Estimates, from a fitted model

For each compound: ML-estimated formation enthalpy [eV/at.]; ML-estimated linear expansion coefficient [10⁻⁶ K⁻¹]; ML-estimated compression modulus [gigapascals]; ML-estimated Young's modulus [GPa]
Li2BeH2F6: -2.74, 27.9, 22, 32.0
TmSr13 intermetallic: -0.01, 23.7, 13, 14.2
SrBi intermetallic: -0.95, 18.6, 33, 45.7
Li2Eu1.46Sr0.4Nb3O10: -3.01, 10.9, 140, 182
cesium mercury chloride (Cs4HgCl6) (R-3c, No. 167): -1.89, 36.0, 13, 14.1
Mg2Ga2Fe2Ag2Se9: -0.69, 6.6, 49, 46.7
La2H3BrO4: -2.50, 16.1, 54, 71
gallium oxide (GaO): -1.99, 7.7, 100, 102
sodium titanium bromide (Na2TiBr6): -1.57, 32.8, 14, 16.8
cesium titanium oxide (Cs2Ti6O13): -3.16, 10.1, 120, 157
GdCoPt3 intermetallic: -0.72, 10.4, 170, 182
HBr3O8: -0.09, 40.7, 17, 28.2
NdIO: -2.98, 17.8, 39, 56
potassium neodymium hydride (KNdH4): -0.52, 22.2, 28, 47.6
cadmium carbide (Cd2C): 0.58, 14.4, 90, 112
Ni2ErGa (Fm-3m): -0.56, 14.1, 110, 125
Al2V: -0.24, 11.8, 120, 199
Lu10.1PdCd2.9: -0.34, 12.0, 63, 83
Ca9Ho2Sb3Br15: -2.01, 21.2, 27, 37.3
BBrSe: -0.34, 24.1, 12, 17.5
Ag2GeO3: -1.01, 8.9, 79, 49.0
magnesium zinc selenide (Mg0.3Zn0.7Se): -1.05, 7.3, 59, 63
Ti2HN3: -1.24, 9.8, 160, 211
yttrium hydride (Y2H3): -0.73, 13.4, 79, 126
nickel potassium tin sulfide (NiK2SnS4): -0.90, 22.3, 23, 32.0
La0.24Y0.76H3 (Fm-3m): -0.62, 13.1, 74, 122
Ni(PO3)2: -2.20, 10.6, 80, 126
Pr5As3 (I4/mcm): -1.28, 12.8, 68, 86
RbEr2ZnSbP2: -1.03, 14.9, 44, 67
K3YCs2CuF10: -3.17, 21.8, 37, 44.4
yttrium antimonide (YSb3): -0.65, 15.1, 56, 69
In4C3 (R-3m): 0.55, 10.7, 100, 130